1. Mg2AlGe2P5 in C2221: ML-r²SCANh electronic contribution to the dielectric constant 7.76
2. SnSbBO$_4$ in #4: ML-HSE06 hybrid DFT electronic contribution to the dielectric constant 4.27
3. Na$_{2}$PuI$_{6}$ in No. 2: ML-HSE06 hybrid DFT electronic contribution to the dielectric constant 4.44
4. BaO in #225: ML-r²SCAN0 electronic contribution to the dielectric constant 3.59
5. NbCd$_2$NaS$_4$ in #40: ML-r2SCAN meta-GGA electronic contribution to the dielectric constant 6.14
6. Sn$_2$Cs$_4$Te$_7$ in #5: ML-r2SCAN meta-GGA electronic contribution to the dielectric constant 5.44
7. AlSbO$_4$ in #65: ML-r2SCAN meta-GGA electronic contribution to the dielectric constant 3.70
8. FrSbO2 in C2/c: ML-r2SCAN meta-GGA optical dielectric constant calculated with r2SCAN 3.48
9. Ta$_2$Mg$_2$O$_7$ in #2: ML-r2SCAN meta-GGA electronic contribution to the dielectric constant 3.66
10. NaMgF3 in R-3c: ML-r2SCAN meta-GGA optical dielectric constant calculated with r2SCAN 1.91
11. HfGa$_2$O$_5$ in #36: ML-r2SCAN meta-GGA optical dielectric constant calculated with r2SCAN 3.68
12. Ba$_3$Rb$_2$S$_4$ in #72: ML-HSE06 hybrid DFT electronic contribution to the dielectric constant 3.64
13. In$_2$CaO$_4$ in #62: ML-r2SCAN meta-GGA optical dielectric constant calculated with r2SCAN 4.18
14. Zn$_3$BaO$_4$ in #152: ML-r2SCAN meta-GGA electronic contribution to the dielectric constant 4.10
15. Bi$_4$TcCa$_5$O$_{14}$ in #74: ML-HSE06 hybrid DFT electronic contribution to the dielectric constant 4.96
16. TlCs$_4$Br$_5$ in #79: ML-r²SCAN and r²SCAN+rVV10 electronic contribution to the dielectric constant 2.86